Co2FeRu [Fm-3m] by ML-r²SCAN => abs(P(E_F)) 58.3 %
Rh8BiZn7Ca3Sr2 [P63mc] by ML-r²SCAN => E_form (SOC) -0.46 eV atom⁻¹
SnNi3O5 [P-31m] by ML-r2SCAN+U => estimated direct band gap 2.21 eV
GaAlS3 [P-1] by ML-r2SCAN+rVV10 shifted to the HSE06 gap => direct absorption onset at α = 1 μm⁻¹ 3.64 eV